- La3Ni4Zn7 (R3m): ML-r²SCAN+rVV10 E_coh 3.45 eV/atom
- TiBiPSe6 (R3): ML-r2SCAN E_coh 3.32 eV/atom
- Ti24P8Ir3Rh (P-62m): ML-r2SCAN E_coh 5.62 eV/atom
- Si13H9BF2N2O (Cc): ML-r²SCAN+rVV10 E_coh 4.27 eV/atom
- ZnSb2 (P-3m1): ML-r²SCAN+rVV10 E_coh 2.34 eV/atom
- K2ThZnSnBr4Cl6 (P41): ML-r²SCAN+rVV10 E_coh 3.64 eV/atom
- LaPdRhIn2 (P4/mcc): ML-r2SCAN E_coh 4.36 eV/atom
- Sc5Al2Bi (I4/mcm): ML-r2SCAN E_coh 4.16 eV/atom
- ZrWSO8 (R-3m): ML-r2SCAN E_coh 5.92 eV/atom
- Al2C (P21/c): ML-r2SCAN E_coh 5.10 eV/atom
- V2ZnSi (P21/m): ML-r2SCAN E_coh 4.20 eV/atom
- Rb2HPSe3 (Pnma): ML-r2SCAN E_coh 2.89 eV/atom
- KZnPdF5 (Imma): ML-r2SCAN E_coh 3.65 eV/atom
- Ta2P5 (Pnma): ML-r2SCAN E_coh 5.28 eV/atom
- TeClF3 (P41): ML-r²SCAN+rVV10 E_coh 3.12 eV/atom
- AgInCr4O8 (R-3): ML-r²SCAN+rVV10 E_coh 5.22 eV/atom
- SrTiPt4 (Cmmm): ML-r2SCAN E_coh 5.70 eV/atom
- CsRbCo2O3 (P21/c): ML-r2SCAN E_coh 4.03 eV/atom
- PtCoCuGa (F-43m): ML-r2SCAN E_coh 4.54 eV/atom
- ZrTa2Nb6 (C2/m): ML-r2SCAN E_coh 6.67 eV/atom
- C6H4CuN4O2 (P212121): ML-r²SCAN+rVV10 E_coh 5.03 eV/atom
- ThFe3C4 (Cmmm): ML-r2SCAN E_coh 6.22 eV/atom
- Cu3WO6 (Pa-3): ML-r2SCAN E_coh 5.02 eV/atom
- La3Sc2Si3 (P63/mcm): ML-r2SCAN E_coh 4.90 eV/atom